At the ML-r2SCAN level, SnGa6In8 in R-3, No. 148 shows a ΔEf of 0.09 eV atom⁻¹.
At the ML-r2SCAN level, Al2In4Mg3 in C2/m, No. 12 shows a ΔEf of 0.01 eV atom⁻¹.